Surrogate-model predictions

With ML-HSE06, we obtain for Fe on Hf's site next to Sr on Hf's site in HfZrO4 (Pc) (an ordered alloy) a binding energy of the complex formed via Fe_Hf(-1) + Sr_Hf(-2) → Fe_Hf–Sr_Hf(-3) of -0.09 eV.
With ML-estimated HSE06, we obtain for a complex of barium on the gallium site and carbon at a gallium site in zinc-blende GaAs (remark: shallow levels aren't counted) a +2/+1 ionization level above the VBM of 0.05 eV.
Calculations on the Ca_Si substitutional defect as a nearest neighbour of Li substituting for Si in sinoite (Si2N2O) with ML-estimated HSE06 (remark: shallow levels aren't counted) yield an energy of the -2/-3 transition above the valence band top of 3.38 eV.
With ML-HSE06, we obtain for In on Mg's site next to interstitial N in rock-salt MgO an equilibrium binding energy at the valence band's top of -1.26 eV.
Calculations on the Fe_Ga-Na_Ga pair in beta-Ga2O3 (C2/m) with surrogate HSE06 (remark: shallow levels aren't counted) yield a thermodynamic charge transition level (0/-1) from the valence band of 1.13 eV.
Calculations on the Si_Zn substitutional defect in the first coordination shell of one Mn atom in an interstitial position in B4 ZnO with ML-predicted HSE06 yield a binding energy (attraction positive) for Si_Zn(+2) + Mn_i(+2) → Si_Zn–Mn_i(+4) of -1.6 eV.
Calculations on a nearest-neighbor pair of a H interstitial and Na on the Al site in α-Al2O3 (R-3c) with ML-estimated HSE06 (remark: shallow levels aren't counted) yield a transition level above valence band (+1/0) of 0.89 eV.
With ML-estimated HSE06, we obtain for the Sr-on-Si substitution and Al at a site normally held by Si on neighbouring sites in 4H-SiC (P63mc) a reaction energy gain for Al_Si(0) + Sr_Si(+1) → Al_Si–Sr_Si(+1) of 0.76 eV.
Calculations on the nearest-neighbour pair of P substituting for Sn and one Mn atom in an interstitial position in rutile SnO2 with estimated HSE06 yield a binding energy of the +5 complex of -0.45 eV.
Calculations on niobium migration by the vacancy mechanism in ZrO2 (P42/nmc) (tetragonal, on Zr's site, paired with a vacancy of Zr, charge -3) with ML-estimated r2SCAN yield a kinetic barrier to long-range diffusion of 3.39 eV.
With ML-HSE06, we obtain for the Co_i-Cu_i complex in zinc-blende InP a binding energy with pair and constituents neutral of -0.12 eV.
With ML-HSE06, we obtain for the Co interstitial next to Si at a site normally held by B in h-BN (P63/mmc) (remark: shallow levels aren't counted) a +2/+1 level, VBM-referenced of 1.73 eV.
Calculations on the Li interstitial in charge state +1 in WS2 (bulk 2H) with ML-estimated r2SCAN yield a kinetic barrier to long-range diffusion of 0.63 eV.
With surrogate HSE06, we obtain for migration of interstitial W in ZnTe (F-43m) (zinc-blende, charge 0) a migration barrier of 1.15 eV.
With ML-HSE06, we obtain for Na substituting for Hf directly beside a single Sr atom replacing Hf in monoclinic HfO2 a binding energy evaluated at mid-gap of -1.05 eV.
Calculations on an extra F atom between lattice sites as a nearest neighbour of the Si_As substitutional defect in zinc-blende BAs with ML-HSE06 yield a binding energy of the pair in charge state -2 of -0.44 eV.
With surrogate HSE06, we obtain for Sb on the Sc site paired with a Sc vacancy [-1] in Sc2O3 (Ia-3) (bixbyite) a migration barrier of 2.9 eV.
With ML-predicted r2SCAN, we obtain for the Ar interstitial with charge 0 in HfSiO4 (zircon-type) a migration barrier of 0.19 eV.
With ML-estimated HSE06, we obtain for a single Zr atom replacing Cd with the As_Te substitutional defect as its nearest neighbour in zinc-blende CdTe a stabilization energy of the pair in As_Te(-1) + Zr_Cd(+2) → As_Te–Zr_Cd(+1) of 0.89 eV.
With estimated HSE06, we obtain for Pt migration by the interstitial mechanism in C (Fd-3m) (diamond-cubic, charge +1) a migration barrier of 3.6 eV.
Calculations on the Ag_Zn-Mg_In complex in InGaZnO4 (P2/m) (an ordered alloy) with estimated HSE06 yield a defect-pair binding energy for Ag_Zn(0) + Mg_In(0) → Ag_Zn–Mg_In(0) of 0.37 eV.
Calculations on a complex of I at a Ge site and P substituting for Si in zinc-blende SiGe (F-43m) (an ordered alloy) with surrogate HSE06 yield a binding energy with pair and constituents neutral of 1.07 eV.
With ML-predicted HSE06, we obtain for a C atom at an interstitial site beside Zr substituting for Si in quartz (SiO2) (P3221) a binding energy (positive if they attract) (Fermi level at the valence band's top) of 0.71 eV.
With ML-HSE06, we obtain for S on N's site next to Y on Si's site in β-Si3N4 a binding energy in the neutral charge state of 4.74 eV.